Properties predicted by machine learning for materials that may not exist (not first-principles results):

We ran ML-r2SCAN+rVV10 on the TiC(100)/1L GaTe contact and found that its work of adhesion W_adh for rigid separation is 0.36 J/m2.
When monolayer GaS on Zn(0001) is calculated with ML-r2SCAN+rVV10, the work of adhesion W_adh for rigid separation is 0.32 J/m2.
We ran ML-r2SCAN+rVV10 on the Ga(010)/1L MoSSe (Se side down) contact and found that its work of adhesion W_adh for rigid separation is 0.38 J/m2.
When the VS2/1L MoSi2N4 contact is calculated with ML-r2SCAN+rVV10, the work of adhesion W_adh for rigid separation is 0.32 J/m2.
We ran ML-r2SCAN+rVV10 on the Tl(10-10)/1L MoSSe (S side down) contact and found that its work of adhesion W_adh for rigid separation is 0.47 J/m2.
We ran ML-r2SCAN+rVV10 on the Ir(110)/1L Bi2Se3 contact and found that its work of adhesion W_adh for rigid separation is 3.36 J/m2.
When the PdBi2/1L phosphorene contact is calculated with ML-r2SCAN+rVV10, the work of adhesion W_adh for rigid separation is 0.42 J/m2.
We ran ML-r2SCAN+rVV10 on monolayer BiOI on graphite and found that its work of adhesion W_adh for rigid separation is 0.26 J/m2.